| crystal | symmetry | system | theory | remark | result |
|---|---|---|---|---|---|
| ScFeHfN₃ | C2/m | - | ML-DFT-r2SCAN | - | predicted E_gap 0.00 eV |
| Ba4Nb25O40 | P2/m | (001) surface | ML-DFT-r2SCAN | - | work function 4.49 eV |
| Ca₂NiPdAs₄ | Amm2 | - | ML-DFT-r2SCAN | - | predicted E_gap 0.00 eV |
| Ir₂TaGa(1 0 7) | I4/mmm | - | ML-DFT-r2SCAN | - | r2SCAN-calculated hydrogen adsorption energy ΔE_H -0.64 eV |
| SrLaCuGaO₅ | P1̄ | - | ML-r2SCANh | without LO-TO splitting | highest optical phonon frequency at Γ 707 1/cm |
| Si₀.₂₆₄C₀.₄₇₂N₀.₂₆₄:H glass (28 at.% H, 2.577 g/cc) | - | - | ML-DFT-r2SCAN | a learned potential made the glass | ε(0) 8.2 |
| PbHfO₃–LaAlₓY₁₋ₓO₃ (x = 0.5) heterointerface (substrate: LaInO₃(001)) | - | - | an ML model of a dielectric-dependent hybrid with spin–orbit coupling | this method failed a lab check | conduction band lineup (LaAl₀.₅Y₀.₅O₃ measured from PbHfO₃) 2.40 eV |
| TlLaS₂ | P6₃/mmc | - | ML-DFT-r2SCAN | - | predicted E_gap 2.23 eV |
| BaCaMgMoO6 | F-43m | - | ML-DFT-r2SCAN | - | modulus of rigidity (G) 79 GPa |
| aluminum silicon hafnium oxide glass (Al₀.₄₆Si₀.₃₁Hf₀.₂₃O₁.₇₇) | - | - | ML-r2SCAN with HSE06's shift | a learned potential made the glass; this method failed a lab check | predicted optical gap E_opt from Tauc extrapolation 6.07 eV |
| WO₃(001) grown on CuRhO₂(101̄4) | - | - | ML-r2SCAN+rVV10 with HSE06 band edges | - | valence band lineup (WO₃ measured from CuRhO₂) -1.30 eV |
| SiC₂N₄(100) with an Au(111) overlayer | - | - | ML-r2SCAN+rVV10 with HSE06 band edges | this method failed a lab check | electron Schottky barrier 3.80 eV |
| monolayer BiOBr contacted by CuZn(110) | - | - | ML-r2SCAN+rVV10 with HSE06 band edges | this method failed a lab check | electron Schottky barrier -0.25 eV |
| BaFe(CO₃)₂ | P1̄ | - | ML-GW (G0W0@r2SCAN) | - | predicted E_gap 4.17 eV |
| CsRbSiOTeS | C2/m | - | ML-DFT-HSE06 | - | predicted E_gap 3.47 eV |
| B₂Te₄O₁₁(1 0 1) | C2/c | from the bulk band edges | ML-DFT-HSE06 | - | ionization potential (IP) 7.02 eV |